Surrogate-model predictions

CrB-type NiB(110)/orthorhombic Ti6Ge5(011) junction / ML-estimated r2SCAN+rVV10 / work per unit area to separate the interface into two free surfaces: 3.89 J/m2
orthorhombic TiGe2(010)/body-centered tetragonal In(101) junction / ML-estimated r2SCAN+rVV10 / work per unit area to separate the interface into two free surfaces: 1.38 J/m2
Fdd2 Y3Ge5(001) on I4/mmm Ba2ZrO4(001) / ML-estimated r2SCAN+rVV10 (remark: this method failed a lab check: work of separation) / work per unit area to separate the interface into two free surfaces: 0.68 J/m2
P63/mmc AlTi4N3(0001) on I41md NbP(001) / ML-estimated r2SCAN+rVV10 / work per unit area to separate the interface into two free surfaces: 4.54 J/m2
Pd(001) on a Fe2P-structured Pd2Si(0001) substrate / ML-estimated r2SCAN+rVV10 (remark: this method has passed no lab check, and failed one on pairs that react) / reversible work per unit area to separate the interface into two free surfaces: 3.38 J/m2
P4/mmm MnPt(001) on Pm-3m ScPd3(111) / ML-estimated r2SCAN+rVV10 / work per unit area to separate the interface into two free surfaces: 3.42 J/m2
AgMg(110) on a TiAl-terminated antiperovskite-structured Ti3AlN(111) substrate / ML-estimated r2SCAN+rVV10 (remark: this method has passed no lab check, and failed one on pairs that react) / reversible work per unit area to separate the interface into two free surfaces: 2.63 J/m2
orthorhombic ZrSi(001)/cubic NaCl(100) junction / ML-estimated r2SCAN+rVV10 (remark: this method failed a lab check: work of separation) / work per unit area to separate the interface into two free surfaces: 0.46 J/m2
cubic LaPd3(111)/hexagonal Ru(0001) junction / ML-estimated r2SCAN+rVV10 / work per unit area to separate the interface into two free surfaces: 3.32 J/m2
C15 ScNi2(110)/cubic MgPd(100) junction / ML-estimated r2SCAN+rVV10 / work per unit area to separate the interface into two free surfaces: 3.57 J/m2
CrB-type NiB(111)/cubic Li2Te(111) junction / ML-estimated r2SCAN+rVV10 (remark: this method failed a lab check: work of separation) / work per unit area to separate the interface into two free surfaces: 0.65 J/m2
P6/mmm YSi2(10-11) on R-3m La2GeI2(0001) / ML-estimated r2SCAN+rVV10 (remark: this method failed a lab check: work of separation) / work per unit area to separate the interface into two free surfaces: 0.33 J/m2
Cmcm VB(010) on Fm-3m InTe(111) / ML-estimated r2SCAN+rVV10 / work per unit area to separate the interface into two free surfaces: 2.48 J/m2
rock-salt HgPo(110)/tetragonal BaTiO3(210) junction / ML-estimated r2SCAN+rVV10 (remark: this method failed a lab check: work of separation) / work per unit area to separate the interface into two free surfaces: 0.8 J/m2
trigonal BaMg2Sb2(0001)/hexagonal MgTe(11-20) junction / ML-estimated r2SCAN+rVV10 / work per unit area to separate the interface into two free surfaces: 0.43 J/m2
cubic Tl2PtCl6(110)/trigonal SiO2(01-11) junction / ML-estimated r2SCAN+rVV10 / work per unit area to separate the interface into two free surfaces: 0.35 J/m2
cubic HoTl(111)/rhombohedral Th3N4(0001) junction / ML-estimated r2SCAN+rVV10 (remark: this method failed a lab check: work of separation) / work per unit area to separate the interface into two free surfaces: 1.59 J/m2
WC-type MoP(10-10)/cubic AgBr(100) junction / ML-estimated r2SCAN+rVV10 (remark: this method failed a lab check: work of separation) / work per unit area to separate the interface into two free surfaces: 0.86 J/m2
cubic TmAu(110)/ferroelectric orthorhombic ZrO2(100) junction / ML-estimated r2SCAN+rVV10 (remark: this method failed a lab check: work of separation) / work per unit area to separate the interface into two free surfaces: 1.79 J/m2
tetragonal TaO2(100)/trigonal V6C5(0001) junction / ML-estimated r2SCAN+rVV10 / work per unit area to separate the interface into two free surfaces: 3.82 J/m2
monoclinic Pt3Si(110)/monoclinic CuNbO3(021) junction / ML-estimated r2SCAN+rVV10 (remark: this method failed a lab check: work of separation) / work per unit area to separate the interface into two free surfaces: 1.23 J/m2
tetragonal TeO2(110)/hexagonal PbI2(0001) [4H polytype] junction / ML-estimated r2SCAN+rVV10 / work per unit area to separate the interface into two free surfaces: 0.2 J/m2
cubic TiW(111) [bcc (111)]/cubic YbHg(111) junction / ML-estimated r2SCAN+rVV10 / work per unit area to separate the interface into two free surfaces: 2.4 J/m2
cubic BeS(100)/spinel ZnAl2S4(100) junction / ML-estimated r2SCAN+rVV10 / work per unit area to separate the interface into two free surfaces: 2.19 J/m2